# Neural-network predictions for known or invented materials (not calculations)

a (132)-oriented tetragonal SrRhAl₂S₄ surface (I4̄) was studied in ML-r2SCAN, where its surface energy σ equals 0.56 J m-2. the Ir(110)/1L ZrS₃ junction was studied in ML-r2SCAN+rVV10 with HSE06 band edges (remark: this method failed a lab check), where its n-type barrier height equals 0.31 eV. a (011̄4)-oriented trigonal Fe₇Al₂ surface (P3̄m1) was studied in ML-RPBE, where its H adsorption energy (RPBE) equals -0.65 eV. the TiS₂/1L Bi₂Se₃ junction was studied in ML-r2SCAN+rVV10 with HSE06 band edges (remark: this method failed a lab check), where its n-type barrier height equals 0.35 eV. Within ML-r2SCAN with HSE06 band edges, a Cl-for-O substitution (ClO) in monoclinic LiPrO₂ (P2₁/c) (at the defect's most favorable μ limit) (remark: further charges may be stable) is found to have an energy of defect formation with the Fermi level at the gap centre of 0.36 eV. Rb5TaO5 (C2) was studied in ML-r2SCAN, where its enthalpy of formation equals -2.04 eV/atom. Within ML-r2SCAN+rVV10 with HSE06 band edges, the Mg-terminated KMgF₃(001) (cubic perovskite structure)–W(110) interface is found to have an n-type barrier height of 4.29 eV. Within ML-r2SCAN+rVV10, triclinic Mg₄Cd₈Te₉Se₃ (P1̄) is found to have an average lattice thermal conductivity κL at 300 K without isotope scattering (Boltzmann transport equation, r2SCAN) of 2.10 W/(m K).